{"formula": "Cd3Zn3B2As14", "sg": "P1, No. 1", "xc": "ML-r²SCANh", "static dielectric constant κ": 12.6}
{"formula": "BeCa2P2", "sg": "Cmc2_1, No. 36", "xc": "ML-r²SCAN", "static dielectric constant κ": 14.9}
{"formula": "Cd3ZnLi4P4S16", "sg": "I-4, No. 82", "xc": "ML-r²SCAN and r²SCAN+rVV10", "static dielectric constant κ": 7.8}
{"formula": "Be8Cs6O11", "sg": "P-1, No. 2", "xc": "ML-r²SCAN", "static dielectric constant κ": 8.9}
{"formula": "ThSnCl6", "sg": "P-31c", "xc": "ML-HSEsol", "static dielectric constant κ": 15.5}
{"formula": "ErNa2KI6", "sg": "C2, No. 5", "xc": "ML-r²SCAN+rVV10", "static dielectric constant κ": 6.14}
{"formula": "V9Na2Ba5O22", "sg": "P2_1/c, No. 14", "xc": "ML-r²SCAN+U and HSE06", "static dielectric constant κ": 16.0}
{"formula": "Nd3MoO6(BO3)", "sg": "Fmmm", "xc": "ML-r²SCAN", "static dielectric constant κ": 14.1}
{"formula": "InAgSr2P2H2", "sg": "Pccm, No. 49", "xc": "ML-r²SCAN", "static dielectric constant κ": 17.2}
{"formula": "SnB2O4", "sg": "P-1, No. 2", "xc": "ML-r²SCAN+U and HSE06", "static dielectric constant κ": 17.6}
{"formula": "Fe2CuC4O12", "sg": "P-1, No. 2", "xc": "ML-r²SCAN and HSE06", "static dielectric constant κ": 8.3}
{"formula": "Al(HCO2)3", "sg": "R3m, No. 160", "xc": "ML-r²SCAN+U and HSE06", "static dielectric constant κ": 4.43}